Calculated results with some random noise added

crystal, space group, case, functional, remark, result
polar orthorhombic HfO2, -, complex of Sr at a Hf site and Ta at a Hf site, approximate HSE06, some electrons of Sr_Hf–Ta_Hf(-5) may be the host's own; Sr_Hf–Ta_Hf(-5) may not be converged; some electrons of Sr_Hf–Ta_Hf(-6) may be the host's own; Sr_Hf–Ta_Hf(-6) may not be converged, -5/-6 thermodynamic level (from VBM) 6.33 eV
4H-SiC, -, B_C-O_i complex, approximate HSE06, -, ε(+2/+1) above the valence band maximum -0.19 eV
beta-Ga2O3, -, complex of C on the O site and a Li_Ga substitution, approximate HSE06, C_O–Li_Ga(-1) has rearranged away from the named sites; C_O–Li_Ga(-2) has rearranged away from the named sites, "-1/-2 level, VBM-referenced 3.39 eV"
AlN, P63mc, "Fe migration by the interstitial mechanism, wurtzite, charge +2", approximate r2SCAN, "At the highest saddle the closed shell isn't the lowest electronic state; If the spin changes on the way, to 4 unpaired electrons, the barrier in r2SCAN could be as low as 1.30 eV; In HSE06 the form with 4 unpaired electrons is 0.10 eV lower, and its own barrier is 1.11 eV; If the spin changes on the way, to 2 unpaired electrons, the barrier in r2SCAN in the smaller cell could be as low as 1.97 eV", kinetic barrier to long-range diffusion (within the (0 0 1) plane) 3.28 eV